Approximate values: calculated results with some random noise added.

If approximate r2SCAN+rVV10 with HSE06 band edges is used for an InGaO3 (0001)/magnesium metavanadate (10-1) stack, the resulting valence band offset (InGaO3 relative to MgV2O6) is about -0.1 eV.
In the case of Pmc21 ScAlN2(100) [wurtzite (11-20)] on I41/amd TiO2(101), the valence band offset (ScAlN2 relative to TiO2) from approximate r2SCAN+rVV10 with HSE06 band edges is 3.2 eV.
Q: What is the approximate r2SCAN+rVV10 with HSE06 band edges valence band offset (Ta3N5 relative to ScAl3N4) for a tantalum(V) nitride (110)/ScAl3N4 (010) [wurtzite (11-20)] stack? A: about 1.49 eV.
System: a cubic carbon (111)/magnesium oxide (100) stack; functional: approximate r2SCAN+rVV10 with HSE06 band edges; valence band offset (C relative to MgO): about 1.8 eV.
Modelling a RbHgF3 (110)/copper aluminum disulfide (110) stack with approximate r2SCAN+rVV10 with HSE06 band edges, one finds that the valence band offset (RbHgF3 relative to CuAlS2) is -1.04 eV.
With exchange and correlation described by approximate r2SCAN+rVV10 with HSE06 band edges, the valence band offset (SnSe relative to Sr2SnS4) for a tin selenide (111) (Cmcm)/Sr2SnS4 (010) stack is about 1.20 eV.
For a Ca3BiN (100)/monoclinic HZO (001) [ferroelectric hafnia (100)] stack, the approximate r2SCAN+rVV10 with HSE06 band edges valence band offset (Ca3BiN relative to HfZrO4) is 5.0 eV.
Within approximate r2SCAN+rVV10 with HSE06 band edges, the valence band offset (BaMg2Bi2 relative to AlSb) for a BaMg2Bi2 (0001)/aluminum antimonide (110) stack comes to about 0.1 eV.
Turning to a germanium selenide (100)/As2SO6 (001) stack, the approximate r2SCAN+rVV10 with HSE06 band edges valence band offset (GeSe relative to As2SO6) amounts to 3.06 eV.
The approximate r2SCAN+rVV10 with HSE06 band edges number for the valence band offset (SrZrO3 relative to ZnS) of a cubic strontium zirconate (100)/cubic zinc sulfide (110) stack is about -0.44 eV.
System: a strontium zinc oxide (001)/SrGd2O4 (100) stack (remark: 4f levels left out); functional: approximate r2SCAN+rVV10 with HSE06 band edges; valence band offset (SrZnO2 relative to SrGd2O4): 1.0 eV.
Property: valence band offset (InGaSb2 relative to CuGaS2); system: an InGaSb2 (100) [zincblende (110)]/copper gallium sulfide (110) stack; approximate r2SCAN+rVV10 with HSE06 band edges value: 1.00 eV.
When P-3m1 CaI2(0001) on P63mc ZnO(11-20) is treated with approximate r2SCAN+rVV10 with HSE06 band edges, the valence band offset (CaI2 relative to ZnO) is -0.2 eV.
For a system consisting of an ErAuSn (100)/tellurium dioxide (101) stack (remark: 4f levels left out), the approximate r2SCAN+rVV10 with HSE06 band edges valence band offset (ErAuSn relative to TeO2) is 3.0 eV.
The approximate r2SCAN+rVV10 with HSE06 band edges data give the valence band offset (ZrSe2 relative to Bi2O2S) for a zirconium diselenide (0001)/bismuth oxysulfide (110) stack as about -0.40 eV.
